Machine-learned estimates follow: all values approximate what the named method would give, and none is a calculation or measurement. Some random noise has been added.

Method: surrogate HSE06; property: total cluster binding energy; structure: the P3TeV cluster in germanium (remark: all defects neutral); value: 6.9 eV.
Result for the first-neighbour pair formed by one Li atom in an interstitial position and substitutional Co in diamond, surrogate HSE06 level, complex binding energy (sum of the two neutral formation energies minus that of the neutral pair): about 3.7 eV.
Note that the surrogate HSE06 pair binding strength (energy by which the neutral pair lies below its separate neutral constituents) for an extra F atom between lattice sites paired with one vanadium atom in an interstitial position at nearest-neighbour distance in GeO2 (P42/mnm) is 3.85 eV.
If you need the interfacial dopant segregation energy for the Lu3Si5 (AlB2 type with ordered vacancies)/Ge(110) interface with an interstitial vanadium atom (remark: an idealized interface), surrogate r2SCAN gives -1.9 eV.
Note that the surrogate r2SCAN minimum segregation energy (interface minus semiconductor interior, at the most favourable site) for an interstitial Ta atom at the Ge(001) face beneath a layer of amorphous Sc0.9Si0.1O1.55 (remark: an idealized interface; a learned potential made the glass) is about -6.2 eV.
For a single vanadium interstitial sitting between the Sb film and the Ge(001) surface (remark: an idealized interface), the segregation energy at the surrogate r2SCAN level of theory is -1.89 eV.
With surrogate HSE06, the neutral-pair binding energy for substitutional F on the O site and interstitial Co in adjacent positions in the CeO2 (Fm-3m) lattice is 0.24 eV.
Our surrogate HSE06 estimate of the binding energy (drop in energy from two distant neutral defects to one neutral pair) for a defect pair in GaP with an interstitial W atom next to Al on the Ga sublattice is 0.29 eV.
Note that the surrogate HSE06 neutral-pair binding energy (positive when the pair is more stable than its separate neutral parts) for Ag at an interstitial site and Nb occupying one Si site in adjacent positions in the silicon lattice is 2.67 eV.
As for the Zr(0001)/Hf-ended HfB2(0001) (aluminium diboride structure) boundary decorated with 1/4 ML of Zr (remark: this method has passed no lab check, and failed one on pairs that react), the work of separation (relaxed, with the impurity staying on whichever surface gives the lower energy) with surrogate r2SCAN+rVV10 comes out at 4.0 J/m².
Surrogate r2SCAN puts the best-site segregation energy (interface minus semiconductor interior) for one Mn atom in an interstitial position at the interface of Si(001) with an overlayer of YGa2 (relaxed from COD 1523117) (remark: an idealized interface) at about -2.35 eV.
The entry for the Zn interstitial directly beside the Hf interstitial in LaAlO3 (R-3c) records the surrogate HSE06 defect-pair binding energy (all species neutral, positive for attraction) as 0.7 eV.
Using surrogate HSE06, we find that the defect-defect binding energy for the P-on-W substitution next to an empty S lattice site in bulk 2H-WS2 (remark: all defects neutral) is 1.8 eV.
System: an extra Co atom between lattice sites at the interface between Y3Si5 (AlB2 type with ordered vacancies) and SiGe(001) (remark: an idealized interface); functional: surrogate r2SCAN; segregation energy (final minus initial energy as the dopant leaves the semiconductor interior for the best interface site): -1.69 eV.
For the Br_N substitutional defect as a nearest neighbour of Y occupying one B site in cubic BN, the binding energy (separated minus paired, all defects neutral) expected from surrogate HSE06 is 0.1 eV.
